Surrogate-model predictions

[ML-predicted r²SCAN+rVV10] film of ThRh₃(111) [Pm3̄m] on Nb₅Ge₃(110) [I4/mcm]: ideal work of separation (W_sep) = 4.2 J/m²
[ML-predicted r²SCAN+rVV10] film of CuSe₂(101) [Pnnm] on GaN(100) [F4̄3m] (remark: this method failed a lab check: work of separation): ideal work of separation (W_sep) = 2.3 J/m²
[ML-predicted r²SCAN+rVV10] film of ZnAl₂Te₄(100) [I4̄] on AgBr(100) [Fm3̄m]: ideal work of separation (W_sep) = 0.3 J/m²
[ML-predicted r²SCAN+rVV10] film of Zr(0001) [P6₃/mmc] on Hf₂Ge(101) [I4/mcm]: ideal work of separation (W_sep) = 3.4 J/m²
[ML-predicted r²SCAN+rVV10] I4/mmm In(110) on P-1 CaGe2O5(100) (remark: this method failed a lab check: work of separation): ideal work of separation (W_sep) = 1.1 J/m²
[ML-predicted r²SCAN+rVV10] I4/mcm Ta5Si3(110) on Fm-3m Ir(111): ideal work of separation (W_sep) = 5.4 J/m²
[ML-predicted r²SCAN+rVV10] film of TaB(001) [Cmcm] on Cr₂AlC(0001) [P6₃/mmc]: ideal work of separation (W_sep) = 4.9 J/m²
[ML-predicted r²SCAN+rVV10] film of KSmS₂(101̄4) [R3̄m] on PbS(110) [Fm3̄m]: ideal work of separation (W_sep) = 0.5 J/m²
[ML-predicted r²SCAN+rVV10] film of AlSb(110) [F4̄3m] on Sb₂Te₃(0001) [R3̄m]: ideal work of separation (W_sep) = 0.2 J/m²
[ML-predicted r²SCAN+rVV10] film of SiO₂(011̄1) [P3₂21] on Ag₂O(110) [Pn3̄m]: ideal work of separation (W_sep) = 1 J/m²
[ML-predicted r²SCAN+rVV10] film of AlO₂H(100) [Pnma] on LaAlO₃(112̄0) [R3̄c]: ideal work of separation (W_sep) = 1.3 J/m²
[ML-predicted r²SCAN+rVV10] P4/mbm Hf3Si2(110) on Fm-3m Rh(100): ideal work of separation (W_sep) = 6 J/m²